Formula  Space group  Case  Functional  VBM depth below vacuum [eV]
Gd2V5Bi3O20  R-3m  (10-110) surface, from the bulk band edges  ML-r2SCAN  7.34
MgSnP2  I-42d, #122  (110) slab, from the bulk band edges  ML-HSE06  5.83
K3Tl2As5F30  P63/m, #176  (11-20) slab, from the bulk band edges  ML-HSE06  9.88
ordered CdTe0.25Se0.75  R3m, #160  (11-20) slab, from the bulk band edges  ML-r2SCAN+rVV10  5.39
gallium niobate  C2/m, #12  (13-3) slab, from the bulk band edges  ML-HSE06  8.40
lithium hexafluorophosphate  R-3, #148  (0001) slab, from the bulk band edges  ML-HSE06  11.32
Na3PaSn2S6  C2/m  (001) surface, from the bulk band edges  ML-r2SCAN  3.87
Ni3S4O10Cl2  C2/m, #12  (100) slab, from the bulk band edges  ML-r2SCAN+U  7.40
Ca3BAsS7  Pnma, #62  (010) slab, from the bulk band edges  ML-r2SCAN+rVV10  6.11
BaAs2O6  P21/c, #14  (100) slab, from the bulk band edges  ML-HSE06  7.78
Bi2ScGaO6  P21/c, #14  (100) slab, from the bulk band edges  ML-r2SCAN  5.78
ordered Mg0.2Zn0.8O  P3m1, #156  (11-20) slab, from the bulk band edges  ML-HSE06  6.63
V2ZnH6C9O9  P21/c, #14  (10-2) slab, from the bulk band edges  ML-r2SCAN  5.73
magnesium orthotitanate  Imma, #74  (130) slab, from the bulk band edges  ML-HSE06  7.14
LiLu2AgMg8S12  F222  (001) surface, from the bulk band edges  ML-HSE06  5.82
BaZr2Si8N14  P3m1, #156  (01-11) slab, from the bulk band edges  ML-HSE06  5.81
Ag2MgSiO4  I-4, #82  (100) slab, from the bulk band edges  ML-r2SCAN  6.54
C8H12S2  Cmce, #64  (100) slab, from the bulk band edges  ML-r2SCAN+rVV10  4.70
K2Hg2NiBr8  P-1  (010) surface, from the bulk band edges  ML-HSE06  7.05
Ga2BeSiSe4  I-42m, #121  (102) slab, from the bulk band edges  ML-r2SCAN  5.11
Be3ZnSeO3  C2/m, #12  (001) slab, from the bulk band edges  ML-HSE06  6.46
BaLi2Te2  Pnma, #62  (100) slab, from the bulk band edges  ML-HSE06  4.61
Bi2SnS4  R-3m, #166  (10-11) slab, from the bulk band edges  ML-HSE06  5.44
ZnY2GeN4  I-42m, #121  (101) slab, from the bulk band edges  ML-HSE06  4.04